Surrogate-model predictions

{"formula": "4H-SiC", "case": "complex of S incorporated on the Si sublattice and Ag incorporated on the C sublattice (S_Si–Ag_C)", "xc": "ML-HSE06", "remark": "shallow levels aren't counted", "transition level below conduction band (0/-1) [eV]": 1.24}
{"formula": "baddeleyite-type HfO2", "case": "complex of interstitial Mn and an O vacancy (Mn_i–V_O)", "xc": "surrogate HSE06", "remark": "shallow levels aren't counted", "transition level above valence band (+6/+5) [eV]": 0.99}
{"formula": "Si", "case": "interstitial Zr diffusion, singly positive", "xc": "ML-estimated r2SCAN", "migration barrier [eV]": 2.37}